1. ZrPd3 contact to AlP (110): ML-r²SCAN with HSE06 band edges (remark: this method failed a lab check) φBn 0.73 eV
2. ZrNi2Ga contact to β-Ga2O3 (100): ML-r²SCAN with HSE06 band edges (remark: this method failed a lab check) φBn 0.09 eV
3. PtSn2 contact to GaN (10-10): ML-r²SCAN with HSE06 band edges (remark: this method failed a lab check) φBn 1.15 eV
4. Ta contact to 6H-SiC (000-1): ML-r²SCAN with HSE06 band edges (remark: this method failed a lab check) φBn 0.57 eV
5. Ni3Sb contact to c-BN (001): ML-r²SCAN with HSE06 band edges (remark: this method failed a lab check) φBn 3.46 eV
6. ZrRh3 contact to AlGaN2 (0001): ML-r²SCAN with HSE06 band edges (remark: this method failed a lab check) φBn 2.15 eV
7. MgEr contact to SiGe (001): ML-r²SCAN with HSE06 band edges (remark: this method failed a lab check; 4f levels left out) φBn 0.29 eV
8. Au2Pb contact to AlGaSb2 (001): ML-r²SCAN with HSE06 band edges (remark: this method failed a lab check) φBn 0.56 eV
9. Mo5Si3 contact to AlN (0001): ML-r²SCAN with HSE06 band edges (remark: this method failed a lab check) φBn 2.44 eV
10. NiAs2 contact to Si (110): ML-r²SCAN with HSE06 band edges (remark: this method failed a lab check) φBn 0.56 eV
11. LaCu2 contact to InAlP2 (001): ML-r²SCAN with HSE06 band edges (remark: this method failed a lab check) φBn 0.75 eV
12. ZrCu5 contact to Cd2SeTe (001): ML-r²SCAN with HSE06 band edges (remark: this method failed a lab check) φBn -0.03 eV
13. Ir2P on InAs(001): ML-r²SCAN with HSE06 band edges (remark: this method failed a lab check) φBn -0.37 eV
14. ZrGe2 contact to β-Ga2O3 (100): ML-r²SCAN with HSE06 band edges (remark: this method failed a lab check) φBn 0.22 eV
15. YTe on diamond(111): ML-r²SCAN with HSE06 band edges (remark: this method failed a lab check) φBn 4.03 eV
16. RhO2 contact to Si (001), with segregated Hf: ML-r²SCAN with HSE06 band edges (remark: this method failed a lab check) φBn 0.51 eV
17. RuZn3 contact to AlP (001): ML-r²SCAN with HSE06 band edges (remark: this method failed a lab check) φBn 0.64 eV
18. HfSi contact to ZnO (000-1): ML-r²SCAN with HSE06 band edges (remark: this method failed a lab check) φBn 0.12 eV
19. Rh3Te2 on Si(001): ML-r²SCAN with HSE06 band edges (remark: this method failed a lab check) φBn 0.62 eV
20. Ni2In3 contact to GaN (000-1): ML-r²SCAN with HSE06 band edges (remark: this method failed a lab check) φBn 1.66 eV
21. WGe2 on AlN(000-1): ML-r²SCAN with HSE06 band edges (remark: this method failed a lab check) φBn 2.52 eV
22. V3Ge contact to 6H-SiC (000-1): ML-r²SCAN with HSE06 band edges (remark: this method failed a lab check) φBn 1.12 eV
23. Ti3Pd5 contact to AlN (000-1): ML-r²SCAN with HSE06 band edges (remark: this method failed a lab check) φBn 2.46 eV
24. Co2Si contact to Si (111), with segregated Au: ML-r²SCAN with HSE06 band edges (remark: this method failed a lab check) φBn 0.58 eV